ML estimates for real and hypothetical materials

[ML-HSE06 hybrid DFT] Sr2CuSb2 (space group Cc, No. 9): predicted band-gap energy (incl. SOC) = 0.41 eV